Learned estimates of DFT results for real and hypothetical materials

an ML model of a learned potential gives glassy As₀.₁₆Sb₀.₂S₀.₆₄ a density of 3.46 g/cm³.
an ML model of a learned potential predicts that amorphous Ta50Al39La11 oxynitride with 30% N has a density of 6.09 g/cm³.
an ML model of a learned potential predicts that amorphous Si79Mg14Sc7 oxynitride with 21% N has a density of 2.60 g/cm³.
an ML model of a learned potential predicts that glassy Si₀.₈₁Al₀.₁₃Ta₀.₀₆O₁.₉₆ has a density of 2.52 g/cm³.
an ML model of a learned potential predicts that glassy Ti₀.₆₇Sc₀.₂₂Si₀.₁₁O₁.₈₉ has a density of 4.01 g/cm³.
an ML model of a learned potential gives amorphous Si40Al28Y26Ti6 oxide a density of 3.28 g/cm³.
an ML model of a learned potential predicts that amorphous Si90Mg7Sc3 oxynitride with 22% N has a density of 2.51 g/cm³.
an ML model of a learned potential gives glassy Ge₀.₂₃As₀.₁₃Se₀.₆₄ a density of 4.00 g/cm³.
an ML model of a learned potential gives amorphous As77La23 oxide a density of 4.26 g/cm³.
an ML model of a learned potential predicts that glassy Ga₀.₀₆Ge₀.₁₉As₀.₂₈Se₀.₄₇ has a density of 4.45 g/cm³.
an ML model of a learned potential predicts that glassy Ti₀.₀₉As₀.₁₅Se₀.₆S₀.₁₆ has a density of 3.87 g/cm³.
an ML model of a learned potential predicts that amorphous Ge33Te50Se17 has a density of 5.01 g/cm³.
an ML model of a learned potential predicts that amorphous Sr59Si31Mg10 oxide has a density of 3.87 g/cm³.
an ML model of a learned potential predicts that glassy silicon tantalum yttrium oxynitride (Ta/(Si+Ta+Y) = 0.31, Y/(Si+Ta+Y) = 0.05, N/(N+O) = 0.22) has a density of 4.26 g/cm³.
an ML model of a learned potential gives glassy Si₀.₆₈Sr₀.₁₉Ti₀.₁La₀.₀₃O₁.₈ a density of 2.91 g/cm³.
an ML model of a learned potential gives amorphous Al35Si23Y23Ta19 oxide a density of 4.44 g/cm³.
an ML model of a learned potential gives glassy silicon magnesium yttrium oxynitride (Mg/(Si+Mg+Y) = 0.12, Y/(Si+Mg+Y) = 0.05, N/(N+O) = 0.37) a density of 2.80 g/cm³.
an ML model of a learned potential gives amorphous As57Ge10Se20Te13 a density of 4.65 g/cm³.
an ML model of a learned potential gives glassy Ga₀.₁₄Ge₀.₃₃As₀.₂₁S₀.₃₂ a density of 4.13 g/cm³.
an ML model of a learned potential predicts that glassy Si₀.₇₂Ta₀.₁₆Sr₀.₁₂O₁.₉₆ has a density of 3.34 g/cm³.
an ML model of a learned potential gives amorphous Si54Al46 oxynitride with 23% N a density of 2.69 g/cm³.
an ML model of a learned potential predicts that glassy Ge₀.₁₈As₀.₄₁Se₀.₄₁ has a density of 4.33 g/cm³.
an ML model of a learned potential predicts that glassy lanthanum aluminum oxynitride (Al/(La+Al) = 0.36, N/(N+O) = 0.32) has a density of 5.26 g/cm³.
an ML model of a learned potential predicts that glassy silicon lanthanum strontium oxynitride (La/(Si+La+Sr) = 0.34, Sr/(Si+La+Sr) = 0.15, N/(N+O) = 0.2) has a density of 4.40 g/cm³.